Estimates, from a fitted model

# ML-estimated lattice constant [angstroms]; ML-estimated formation enthalpy [eV per atom]
cubic Rb₂Ca₂W₃O₁₂ (P2₁3, cubic): 10.91 -2.59
trigonal TiCuS₂ (P3̄m1, trigonal): 3.558 -1.12
cubic Fe₂.₂₈₉₅In₀.₁₂₀₅Al₀.₃₅O₄ (Fd3̄m, cubic): 8.38 -1.93
rhombohedral Li₄EuI₆ (R3̄c, rhombohedral): 9.22 -1.54
cubic YGaCu₂ (Fm3̄m, cubic): 6.51 -0.44
rhombohedral SrNb₂Co₃H₂O₁₀ (R3̄m, rhombohedral): 5.409 -2.13
cubic Ti₀.₅₉Nb₀.₄₁N (Fm3̄m, cubic): 4.217 -1.58
tetragonal Rb₂SiHgSe₄ (I4̄2m, tetragonal): 8.80 -0.91